Approximate values from a learned model for possibly hypothetical materials:

Crystal	Space group	Functional	Elastic constant (C13) [GPa]
AgScSrSe3	Cmcm, orthorhombic	ML-r²SCAN+rVV10	30
GaIr2SrGe	P4/nmm, tetragonal	ML-DFT (r2SCAN)	109
PdCu2SrBa	P4/mmm, tetragonal	ML-DFT (r2SCAN)	22
CuRh4ScSb2	P4/mmm, tetragonal	ML-DFT (r2SCAN)	156
Au4AgLa5	P4/mmm, tetragonal	ML-DFT (r2SCAN)	57
Pt4La2GeP3	P-4m2, tetragonal	ML-DFT (r2SCAN)	121
Ta6GeSn2	P-62m, hexagonal	ML-DFT (r2SCAN)	147
MnGeO3 (manganese metagermanate)	C2/c, monoclinic	ML-r²SCAN+U	82
PtZnO2	R-3m	ML-DFT (r2SCAN)	128
V6MnHf	R-3m, rhombohedral	ML-DFT (r2SCAN)	81
Ta2MoFe6	P-6m2	ML-DFT (r2SCAN)	123
Tl6Mg3Si3Te8Se4	I-42m, tetragonal	ML-r²SCAN+rVV10	18